Estimates, from a fitted model

For each compound: ML-estimated coefficient of linear thermal expansion [10⁻⁶ K⁻¹]; ML-estimated shear modulus μ [GPa]; ML-estimated bulk modulus [gigapascals]; ML-estimated heat of formation [eV atom⁻¹]
Sr2MnO3 12.5 60 101 -2.7
GdSr12 23.6 6.1 12.9 0.00
Nb2CN 7.7 187 310 -1.0
Ga2Be3Si6O18 0.5 73 173 -3.0
Eu3Zn6Ga2As8 12.4 34.6 56 -0.70
Sc2Hf2O7 8.3 104 188 -3.8
Ta4.8As3.2S8.1 (#15) 9.5 58 116 -1.0
Cs12Ga5Sb9 28.3 7.0 14.2 -0.54
Tb2SO5 11.4 46.5 112 -3.0
NaYbW2O8 9.8 53 118 -2.7
Ca3Al2Si6O18 6.2 67 134 -3.3
Hf2MgZr 9.0 43.4 80 -0.05
Sb0.2PRh1.25Se0.8 8.7 81 161 -0.65
MnNbSb 10.5 57 115 -0.28
RhLi2H6 29.2 27.5 35.5 -0.30
AlSi1.2Ge0.8HO6 5.9 59 76 -2.6
Ag7Si3F19 20.8 11.7 48.7 -2.4
Mg3Al2O6 8.7 100 175 -3.3
CrMn3 17.7 76 122 -0.07
P4/nmm BaZn0.04Cd0.96PF 16.2 30.3 55 -2.0
LiGa(WSe4)2 13.6 14.5 29.5 -0.54
AgCaSb2 18.1 23.5 49.9 -0.55
AuGe4 16.4 24.6 84 0.05
Ir0.3Re0.7 5.5 213 367 -0.22
WNi3Sr6N8 14.4 41.4 82 -0.76
LaH 11.5 28.7 51 -0.58
Eu2TeO6 7.8 59 134 -2.6
Na0.99Fe0.5Mg0.5O2 (#166) 12.9 58 100 -2.1
Mo2Tb2N3 8.3 96 196 -1.1
In4SiC4 9.5 55 104 0.40
In6BiTe10 14.3 12.8 25.2 -0.37
Cu3C 13.3 52 139 0.35